Learned estimates of DFT results for real and hypothetical materials (not simulated directly):

Compound; Space group; System; Theory; Remark; Result
I4/mmm VNi3(001) on P-3m1 MgO2H2(0001); -; -; ML-r2SCAN+rVV10 with HSE06 band edges; this method failed a lab check; Schottky barrier height for electrons 1.61 eV
SrZnSi₂N₄; P4₁2₁2, tetragonal; Zn_N defect; ML-HSE; further charges may be stable; donor level (+/0) above Ev 2.70 eV
CaSn7P10; P1; P vacancy; ML-HSE; further charges may be stable; donor level (+/0) above Ev 0.64 eV
Ba₂Ir₂PdPtO₁₂; P6̄m2, hexagonal; -; ML-r²SCAN; -; mean κ_lat at 300 K with no phonon–isotope scattering (r2SCAN phonon BTE) 6.9 W/(m·K)
ScNi₂Cu; C2/c, monoclinic; (201̄) slab; ML-RPBE; -; ΔE_OOH* (RPBE) 2.06 eV
amorphous La47Al34Si19 oxide; -; -; an ML model of a learned potential; -; mass density 4.63 g/cm^3
C9H15N3O6S; P-1; -; ML-r2SCAN+rVV10; -; average electron effective mass 8.6 m₀
a-Si–Ta–Nb–Pb–O (14.3 at.% Si, 10 at.% Ta, 5.6 at.% Nb, 1.2 at.% Pb and 68.8 at.% O); -; -; ML-r2SCAN with HSE06's shift; "a learned potential made the glass; this method failed a lab check"; predicted optical gap E_opt from Tauc extrapolation 4.64 eV